Task: estimate the ML-DFT (r2SCAN) result for EuZn2Sn2 (I4/mmm).
Answer: interband imaginary permittivity ε″ at 5 eV 5.57

Q: What does ML-DFT (r2SCAN) give for Ir6AuTe (Fm-3m)?
A: The interband imaginary permittivity ε″ at 5 eV is 8.10.

Task: estimate the ML-DFT (r2SCAN) result for rhombohedral Pt1 Rh6 Si1 (R-3, rhombohedral).
Answer: interband imaginary permittivity ε″ at 5 eV 5.99

Q: What does ML-DFT (r2SCAN) give for Nd4C2BiAs (I4/mmm)?
A: The interband imaginary permittivity ε″ at 5 eV is 8.46.

Q: What does ML-DFT (r2SCAN) give for CaRuAs (P-62m)?
A: The interband imaginary permittivity ε″ at 5 eV is 6.95.

Task: estimate the ML-DFT (r2SCAN) result for TbNiZn (P-62m).
Answer: interband imaginary permittivity ε″ at 5 eV 5.58

Task: estimate the ML-DFT (r2SCAN) result for monoclinic Ca3 Ge3 Si1 (C2/m, monoclinic).
Answer: interband imaginary permittivity ε″ at 5 eV 7.38

Task: estimate the ML-DFT (r2SCAN) result for cubic As1 Au3 (Pm-3m, cubic).
Answer: interband imaginary permittivity ε″ at 5 eV 6.32

Q: What does ML-DFT (r2SCAN) give for tetragonal Ir1 La1 Sb2 (P4/nmm, tetragonal)?
A: The interband imaginary permittivity ε″ at 5 eV is 9.0.

Q: What does ML-DFT (r2SCAN) give for trigonal Ga8 Ni9 Zn1 (P-31m, trigonal)?
A: The interband imaginary permittivity ε″ at 5 eV is 11.1.

Q: What does ML-DFT (r2SCAN) give for rhombohedral La1 Sc1 Se1 Zr1 (R3m, rhombohedral)?
A: The interband imaginary permittivity ε″ at 5 eV is 6.23.

Task: estimate the ML-DFT (r2SCAN) result for orthorhombic B1 Ni4 Ti1 (Pnma, orthorhombic).
Answer: interband imaginary permittivity ε″ at 5 eV 7.88